# Learned estimates of DFT results for known or invented materials (not first-principles results)

When a neutral missing O atom in monoclinic NdY7O12 in No. 15 (O-rich growth conditions) is calculated with ML-r2SCAN meta-GGA, the defect formation energy is 6.92 eV.

We ran ML-r2SCAN with HSE06 band edges on NbPtSi/GaN(10-10) (remark: this method failed a lab check) and found that its Schottky barrier to the conduction band is 0.89 eV.

We ran ML-r2SCAN+U on MnFe3F10 in P1 and found that its shear modulus μ is 28.7 GPa.

When HfTi6Sn6 in P6/mmm is calculated with ML-r2SCAN meta-GGA, the Drude plasma frequency is 2.60 eV.

When F-43m CdSe(111)A on P63/mmc MoS2(0001) is calculated with ML-r2SCAN+rVV10 with HSE06 band edges, the VBO (CdSe − MoS2) is 0.31 eV.

We ran an ML model of the study of a defect (r2SCAN+rVV10, against HSE06's band edges) on Ge at the Se position in orthorhombic Au2(SeO3)2(SeO4) in No. 36 (remark: further charges may be stable) and found that its defect formation energy (DFE) with E_F at the center of the band gap, under defect-favoring growth conditions is 2.17 eV.

When the (0001) surface of FeAu4 in P3m1 is calculated with ML-RPBE, the RPBE ΔE_ads(*C) is 4.31 eV.

When the (10-13) surface of Mn3Sn in P63/mmc is calculated with ML-r2SCAN+rVV10, the work function is 4.17 eV.